At the ML-r2SCAN+rVV10 with HSE06 band edges level, the TaAs(103)/CaMg₂As₂(0001) contact (remark: this method failed a lab check) shows an electron barrier of 1.32 eV.
According to ML-r2SCAN+rVV10 with HSE06 band edges, the Cu(110)/AlAs(110) contact (remark: this method failed a lab check) has an electron barrier of 0.91 eV.